ML estimates for materials that may not exist (not simulated directly):

Task: estimate the ML-r2SCAN with spin–orbit coupling result for iron(III) oxide bromide (P2_1/c).
Answer: conduction spin splitting 0.0 meV

Task: estimate the ML-r2SCAN with spin–orbit coupling result for disodium telluride (Fm-3m).
Answer: conduction spin splitting 0.0 meV

Task: estimate the ML-r2SCAN with spin–orbit coupling result for HgZnPO5H (Pnma).
Answer: conduction spin splitting 0.0 meV

Task: estimate the ML-r2SCAN with spin–orbit coupling result for ThSrN2 (P6_3/mmc).
Answer: conduction spin splitting 0.0 meV

Task: estimate the ML-r2SCAN with spin–orbit coupling result for SrLa4Al4ZrO15 (Pmma).
Answer: conduction spin splitting 0.0 meV

Q: What does ML-r2SCAN with spin–orbit coupling give for Sc2Ba3O5F2 (I4/mmm)?
A: The conduction spin splitting is 0.0 meV.

Q: What does ML-r2SCAN with spin–orbit coupling give for PbAgFrS2 (C2/m)?
A: The conduction spin splitting is 0.0 meV.

Q: What does ML-r2SCAN with spin–orbit coupling give for ZnSrAsH (P3m1)?
A: The conduction spin splitting is 0.1 meV.

Task: estimate the ML-r2SCAN with spin–orbit coupling result for Mo2PbTeO9 (I-4).
Answer: conduction spin splitting 93.4 meV

Q: What does ML-r2SCAN with spin–orbit coupling give for CaSr2RaSi2O8 (P-3m1)?
A: The conduction spin splitting is 0.0 meV.

Task: estimate the ML-r2SCAN with spin–orbit coupling result for Ag3Cs3P2 (R-3m).
Answer: conduction spin splitting 0.0 meV

Task: estimate the ML-r2SCAN with spin–orbit coupling result for K4Te3Mo3O20 (P1).
Answer: conduction spin splitting 1.1 meV